Predictions of a model fitted to DFT

Crystal  Space group  Functional  Remark  Result
amorphous As35Ba19Se46  -  ML-r2SCAN+rVV10  a learned potential made the glass  E-modulus 21.7 GPa
CsTbZnSe3  Cmcm  ML-r2SCAN+rVV10  -  conduction-band effective mass 0.59 m_e
V4As3 on SiGe(001)  -  ML-r2SCAN with HSE06 band edges  this method failed a lab check  n-type Schottky barrier height 0.74 eV
glassy B2O3-TiO2 (molar ratio 47.1:52.9)  -  ML-r2SCAN+rVV10  a learned potential made the glass  energy of formation -2.79 eV per atom
La2Sn7H7I7O11  Fddd  ML-r²SCAN  -  formation energy from the elements -1.43 eV per atom
amorphous As31S47Si22  -  ML-HSE  a learned potential made the glass  estimated band gap E_g excluding band-tail states 2.79 eV
Fm-3m Al(100) on R-3m KYS2(10-14)  -  ML-r2SCAN+rVV10 with HSE06 band edges  this method failed a lab check  n-type Schottky barrier height 0.89 eV
glassy La0.69Si0.19B0.12O1.03N0.38  -  ML-r2SCAN with HSE06's shift  a learned potential made the glass; this method failed a lab check  estimated Tauc gap 3.70 eV